Estimates for ideal, clean interfaces

At the ML-estimated r²SCAN+rVV10 level, aluminum antimonide (100) on a Sr3Ti2O7 (001) substrate shows an ideal work of separation of 1.1 J m-2.
According to ML-estimated r²SCAN+rVV10, Ru4Si3 (001) on a Pd3Sn (100) substrate has an ideal work of separation of 3.7 J m-2.
According to ML-estimated r²SCAN+rVV10, rubidium iodide (110) on a barium bismuthate (111) substrate has an ideal work of separation of 0.3 J m-2.
According to ML-estimated r²SCAN+rVV10, Pmn21 Ag3AsS4(010) on R-3m RbNdSe2(0001) has an ideal work of separation of 0.3 J m-2.
According to ML-estimated r²SCAN+rVV10, zirconium monogermanide (001) on a lithium telluride (111) substrate (remark: this method failed a lab check: work of separation) has an ideal work of separation of 0.8 J m-2.
At the ML-estimated r²SCAN+rVV10 level, dititanium oxide (10-10) on a lithium niobate (11-20) substrate (remark: this method failed a lab check: work of separation) shows an ideal work of separation of 3.8 J m-2.
At the ML-estimated r²SCAN+rVV10 level, antimony (0001) deposited on carbon (001) (diamond structure) (remark: this method failed its lab check) shows an ideal work of separation of 0.6 J m-2.
At the ML-estimated r²SCAN+rVV10 level, holmium (0001) on a HfRu (110) substrate shows an ideal work of separation of 3.4 J m-2.
At the ML-estimated r²SCAN+rVV10 level, lanthanum (001) deposited on N-terminated ditantalum nitride (11−21) (ε-Fe2N structure) (remark: this method has passed no lab check, and failed one on pairs that react) shows an ideal work of separation of 2.5 J m-2.
At the ML-estimated r²SCAN+rVV10 level, Mo3Te4 (10-11) on a B13C2 (01-15) substrate shows an ideal work of separation of 1.3 J m-2.
According to ML-estimated r²SCAN+rVV10, P6/mmm FeSn(20-21) on C2/m Pt3Si(110) has an ideal work of separation of 2.8 J m-2.
According to ML-estimated r²SCAN+rVV10, hafnium diboride (0001) on a tantalum monoboride (111) substrate has an ideal work of separation of 5.7 J m-2.
At the ML-estimated r²SCAN+rVV10 level, yttrium hexaboride (110) on a strontium pyrotantalate (010) substrate (remark: this method failed a lab check: work of separation) shows an ideal work of separation of 1.9 J m-2.
According to ML-estimated r²SCAN+rVV10, hexagonal boron nitride (0001) on a potassium oxide (110) substrate has an ideal work of separation of 0.3 J m-2.
At the ML-estimated r²SCAN+rVV10 level, I4/mmm MoSi2(110) on P21/m In6S7(001) (remark: this method failed a lab check: work of separation) shows an ideal work of separation of 1.1 J m-2.
At the ML-estimated r²SCAN+rVV10 level, CaZn2As2 (0001) on a gallium arsenide (111)A substrate shows an ideal work of separation of 1.1 J m-2.